Machine-learning estimates for possibly hypothetical materials (not first-principles results)

interface of InₓGa₁₋ₓP (x = 0.8125) with In₀.₇₅Ga₀.₂₅P₀.₆₂₅Sb₀.₃₇₅ grown on GaSb(110)
functional: ML-HSE06 + SOC
remark: this method failed a lab check
VBO (first layer relative to the second layer): -0.4 eV